Surrogate-model predictions

CrO2 (110)/hexagonal CdSe (10-10)
functional: ML-predicted r2SCAN+rVV10
remark: this method failed a lab check: work of separation
ideal work of separation: 0.7 J/m²

LaPd3 (100)/Mo2B (001)
functional: ML-predicted r2SCAN+rVV10
ideal work of separation: 4.1 J/m²

LaCd (110)/Cu (100)
functional: ML-predicted r2SCAN+rVV10
ideal work of separation: 2.4 J/m²

LaRu2 (100)/BaSrTi2O6 (100) [perovskite (110)]
functional: ML-predicted r2SCAN+rVV10
remark: this method failed a lab check: work of separation
ideal work of separation: 1.7 J/m²

Zn2PN3 (100)/AgScO2 (0001)
functional: ML-predicted r2SCAN+rVV10
ideal work of separation: 1.6 J/m²

hexagonal Co (0001)/PtSn2 (110)
functional: ML-predicted r2SCAN+rVV10
ideal work of separation: 2.6 J/m²

FeCo (110)/TaTe2 (20-1)
functional: ML-predicted r2SCAN+rVV10
ideal work of separation: 1.5 J/m²

La (111) in contact with Ti2N (110)
functional: ML-predicted r2SCAN+rVV10
remark: this method has passed no lab check, and failed one on pairs that react
ideal work of separation: 2.5 J/m²

Pd3Sn (100)/MoSe2 (0001)
functional: ML-predicted r2SCAN+rVV10
remark: this method failed a lab check: work of separation
ideal work of separation: 1.4 J/m²

NbC (100)/SiO2 (110) (I-42d)
functional: ML-predicted r2SCAN+rVV10
remark: this method failed a lab check: work of separation
ideal work of separation: 1.3 J/m²

TaSb2 (001)/Na (111)
functional: ML-predicted r2SCAN+rVV10
ideal work of separation: 1.5 J/m²

CuAl (001)/ZrIr3 (100)
functional: ML-predicted r2SCAN+rVV10
ideal work of separation: 5.9 J/m²